Surrogate-model predictions

ordered Hf0.5Zr0.5O2 (Pc), boron–vacancy complex (BZr–VO), long-range-ordered alloy by ML-HSE06 hybrid DFT (remark: shallow levels aren't counted) -> (2+/1+) CTL above the VBM 0.83 eV
zinc-blende Si0.5Ge0.5, chromium–sodium complex (Cr_i–Na_i), long-range-ordered alloy by surrogate HSE06 hybrid DFT (remark: shallow levels aren't counted) -> (1+/0) CTL above the VBM 1.1 eV
wurtzite aluminum nitride, tantalum–nitrogen complex (Ta_Al–N_i) by surrogate HSE06 hybrid DFT (remark: shallow levels aren't counted) -> (2+/1+) CTL above the VBM 0.97 eV
m-hafnia, niobium–copper complex (Nb_Hf–Cu_i) by ML-HSE06 hybrid DFT (remark: shallow levels aren't counted) -> (3+/2+) CTL above the VBM 2.08 eV
IGZO (P2/m), germanium–rhenium complex (GeIn–ReIn), long-range-ordered alloy by ML-HSE06 hybrid DFT (remark: shallow levels aren't counted) -> (3+/2+) CTL above the VBM 1.94 eV
zinc-blende GaAs (F-43m), Al on Ga's site next to interstitial Fe by estimated HSE06 hybrid DFT (remark: shallow levels aren't counted) -> (1+/0) CTL above the VBM 0.74 eV
silicon-I, substitutional vanadium dopant adjacent to a silicon vacancy by ML-estimated HSE06 hybrid DFT (remark: shallow levels aren't counted) -> (0/1-) CTL above the VBM 0.46 eV
bixbyite In2O3 (Ia-3), Mo on In's site next to W on In's site by ML-predicted HSE06 hybrid DFT (remark: shallow levels aren't counted) -> (6+/5+) CTL above the VBM 0.87 eV
α-quartz silica, phosphorus–lithium complex (P_Si–Li_i) by ML-predicted HSE06 hybrid DFT (remark: shallow levels aren't counted) -> (2+/0) CTL above the VBM 4.31 eV
h-boron nitride, chlorine–hydrogen complex (Cl_i–H_i) by estimated HSE06 hybrid DFT (remark: shallow levels aren't counted) -> (2+/0) CTL above the VBM 1.28 eV
monoclinic zirconium dioxide (P21/c), aluminum–boron complex (AlZr–BZr) by ML-estimated HSE06 hybrid DFT (remark: shallow levels aren't counted) -> (2+/1+) CTL above the VBM 0.66 eV
β-gallium(III) oxide, arsenic–calcium complex (AsGa–CaGa) by estimated HSE06 hybrid DFT (remark: shallow levels aren't counted) -> (1+/1-) CTL above the VBM 3.32 eV
zircon-type hafnium silicate, molybdenum–rhenium complex (MoHf–ReSi) by ML-HSE06 hybrid DFT (remark: shallow levels aren't counted) -> (3-/4-) CTL above the VBM 6.94 eV
B4 zinc oxide, calcium–iron complex (CaZn–FeZn) by estimated HSE06 hybrid DFT (remark: shallow levels aren't counted) -> (2+/1+) CTL above the VBM 0.09 eV
zinc-blende gallium antimonide, gallium–chlorine complex (Ga_Sb–Cl_i) by ML-predicted HSE06 hybrid DFT (remark: shallow levels aren't counted) -> (0/1-) CTL above the VBM 0.17 eV
cubic aluminum arsenide, beryllium–rhenium complex (BeAl–ReAl) by ML-predicted HSE06 hybrid DFT (remark: shallow levels aren't counted) -> (0/1-) CTL above the VBM 1.34 eV
rhombohedral LaAlO3 (R-3c), In on Al's site next to a vacancy of La by ML-predicted HSE06 hybrid DFT (remark: shallow levels aren't counted) -> (0/1-) CTL above the VBM 0.47 eV
carbon (Fd-3m), tellurium–carbon complex (Te_C–C_i) by ML-HSE06 hybrid DFT (remark: shallow levels aren't counted) -> (1+/0) CTL above the VBM 1.96 eV
hexagonal lanthana, germanium–sulfur complex (GeLa–SO) by surrogate HSE06 hybrid DFT (remark: shallow levels aren't counted) -> (3+/1+) CTL above the VBM 1.87 eV
anatase titanium dioxide (I41/amd), aluminum–scandium complex (AlTi–ScTi) by ML-estimated HSE06 hybrid DFT (remark: shallow levels aren't counted) -> (1+/0) CTL above the VBM 0.67 eV
wurtzite gallium nitride (P63mc), carbon–tungsten complex (CN–WGa) by surrogate HSE06 hybrid DFT (remark: shallow levels aren't counted) -> (1+/0) CTL above the VBM 2.55 eV
alpha-aluminum oxide, lutetium–carbon complex (Lu_Al–C_i) by surrogate HSE06 hybrid DFT (remark: shallow levels aren't counted) -> (2+/1+) CTL above the VBM 2.49 eV
4H-silicon carbide, antimony–hydrogen complex (Sb_C–H_i) by ML-predicted HSE06 hybrid DFT (remark: shallow levels aren't counted) -> (2+/0) CTL above the VBM 1.29 eV
quartz-type germania, manganese–titanium complex (MnGe–TiGe) by ML-HSE06 hybrid DFT (remark: shallow levels aren't counted) -> (1+/0) CTL above the VBM 2.26 eV